These calculated values have been blurred a little, so none is exact.

The short answer is that the approximate r²SCAN minimum energy found with respect to the nearest pair for charge +4 and defect–defect distance 3.92 Å for an oxygen divacancy in tetragonal strontium titanate (I4/mcm) (remark: sensitive to the host's soft mode; the perfect host can distort, which the reference lacks; v_O–v_O(+4) may not be converged) is about 0.17 eV.
With exchange and correlation described by approximate r²SCAN, the minimum energy found with respect to the nearest pair for charge 0 and defect–defect distance 3.64 Å for F on O's site next to N on O's site in cubic Sc2O3 (Ia-3) is about 0.15 eV.
For Al on Ge's site next to F on O's site in rutile GeO2 (P42/mnm), approximate r²SCAN gives the minimum energy found with respect to the nearest pair for charge 0 and defect–defect distance 3.93 Å as 0.49 eV.
The table lists the approximate r²SCAN minimum energy found with respect to the nearest pair for charge 0 and defect–defect distance 4.41 Å for a defect pair of a Cl dopant on an O site and a N dopant on an O site in β-gallium oxide as 0.3 eV.
Next is F on O's site next to In on Sn's site in rutile SnO2 (P42/mnm), where approximate r²SCAN puts the minimum energy found with respect to the nearest pair for charge 0 and defect–defect distance 4.67 Å at 0.43 eV.
Turning to a defect pair of a C dopant on an O site and a La dopant on a Hf site in ferroelectric orthorhombic hafnium oxide, the approximate r²SCAN minimum energy found with respect to the nearest pair for charge -3 and defect–defect distance 4.18 Å amounts to -0.50 eV.
The predicted minimum energy found with respect to the nearest pair for charge -2 and defect–defect distance 4.16 Å for a defect pair of a C dopant on an O site and a Ti dopant on a Hf site in hafnium oxide (Pca2$_1$), using approximate r²SCAN, is about 0.67 eV.
Within approximate r²SCAN, the minimum energy found with respect to the nearest pair for charge -1 and defect–defect distance 4.63 Å for a defect pair of a Ge dopant on a Zr site and a N dopant on an O site in monoclinic zirconia (P2$_1$/c) comes to 0.44 eV.
The entry for a defect pair of a F dopant on a N site and a Zn dopant on a Ga site in gallium nitride records the approximate r²SCAN minimum energy found with respect to the nearest pair for charge +1 and defect–defect distance 3.73 Å as 0.92 eV.
The value we adopt for the approximate r²SCAN minimum energy found with respect to the nearest pair for charge -1 and defect–defect distance 4.65 Å of a defect pair of an Al dopant on a Si site and Si on the Hf site in hafnium silicate (I4$_1$/amd) (remark: Al_Si–Si_Hf can rearrange into a lower defect) is 0.8 eV.
The minimum energy found with respect to the nearest pair for charge 0 and defect–defect distance 4.26 Å obtained with approximate r²SCAN for a defect pair of a N dopant on an O site and a Ta dopant on a Sn site in tetragonal rutile tin dioxide is 0.4 eV.
If you need the minimum energy found with respect to the nearest pair for charge -1 and defect–defect distance 2.95 Å for a defect pair of a substitutional As impurity and a substitutional Mg impurity in diamond (carbon), approximate r²SCAN gives about 0.25 eV.
The minimum energy found with respect to the nearest pair for charge -3 and defect–defect distance 4.09 Å obtained with approximate r²SCAN for a defect pair of a C dopant on an O site and a La dopant on a Hf site in ordered Hf$_{0.5}$Zr$_{0.5}$O$_2$ (Pc, ordered mixed crystal) is about -0.86 eV.
Entry for Cl on Se's site next to Ta on W's site in 2H-WSe2 (P63/mmc): approximate r²SCAN minimum energy found with respect to the nearest pair for charge 0 and defect–defect distance 4.81 Å = 0.31 eV.
Within approximate r²SCAN, the minimum energy found with respect to the nearest pair for charge +1 and defect–defect distance 4.01 Å for a defect pair of a substitutional P impurity and a substitutional Sn impurity in germanium comes to 0.0 eV.
